Please note that all values here are machine-learned estimates of the indicated method's results, not actual calculations or measurements. Some random noise has been added.

For Ag(111) deposited over S impurities at 5.8e14 cm⁻² on W5Si3-structured Mo5Si3(101) (remark: not checked against measurements), the ML-estimated DFT-r2SCAN work of separation (relaxed, with the impurity staying on whichever surface gives the lower energy) is 0.69 J/m².
In this work, the relaxed interfacial work of separation for anti-rutile-structured Ti2N(111) covered first with 1.1e15 atoms/cm² of Cr and then with Cu(111) (remark: not checked against measurements) at the ML-estimated DFT-r2SCAN level is 3.23 J/m².
For the Co interstitial added to a vacancy whose nearest neighbours include four Se in diamond cubic Si (Fd-3m), the interstitial binding energy (relative to the existing neutral cluster and a distant neutral interstitial, positive if bound) at the ML-estimated DFT-HSE06 level of theory is 1.0 eV.
Result for one H atom in an interstitial position bound to the vacancy-dopant cluster ZnV in diamond-cubic Ge (Fd-3m), ML-estimated DFT-HSE06 level, neutral-interstitial binding energy: about 2.0 eV.
Using ML-estimated DFT-r2SCAN, we find that the relaxed work of separation (impurity left on the energetically preferred surface) for the Au(111)/O-terminated delafossite-structured PdCoO2(0001) interface with a sheet density of 6.3e14 F atoms per cm² (remark: not checked against measurements) is 0.3 J/m².
Result for a pair made of a Zn interstitial defect and a Pd interstitial defect in zinc-blende SiGe (alloy in an ordered configuration), ML-estimated DFT-HSE06 level, binding energy (positive if they attract) (between neutral defects): about 1.02 eV.
Turning to substitutional Se at the interface of V on Ge(110) (remark: an idealized interface), the ML-estimated DFT-r2SCAN segregation energy (minimum dopant energy over interface sites minus its energy within the semiconductor) amounts to -2.95 eV.
According to ML-estimated r2SCAN+rVV10, the relaxed interfacial work of separation for TiN(001)/SiC(110) (zinc blende type) with 6.5 atoms/nm² of Al between film and substrate (remark: this method failed its lab check) equals 1.6 J/m².
The ML-estimated DFT-r2SCAN functional places the relaxed adhesion energy (work per area to split the interface, minimized over which surface keeps the impurity) for the Pd(001)/Al2O3(11-20) (corundum type) stack with C at 0.33 monolayer coverage between the layers (remark: not checked against measurements) at 0.5 J/m².
The value we adopt for the ML-estimated DFT-r2SCAN relaxed work of adhesion of the CoAl(110)/Hf-terminated aluminium diboride-structured HfB2(0001) stack with H at 0.38 monolayer coverage between the layers (remark: not checked against measurements) is about 3.03 J/m².
The table lists the ML-estimated r2SCAN+rVV10 relaxed adhesion energy (work per area to split the interface, minimized over which surface keeps the impurity) for Fe2P-structured Pd2Si(10-11) covered first with an amount of S equivalent to 2/3 ML and then with Mo(110) (remark: this method has passed no lab check, and failed one on pairs that react) as 1.0 J/m².
